Surrogate-model predictions for real and hypothetical materials (not simulated directly):

We ran ML-r2SCAN+U shifted to the HSE06 gap on Sr8Th3ZrMn4O24 [P-1] and found that its optical constant n at 589 nm is 2.26.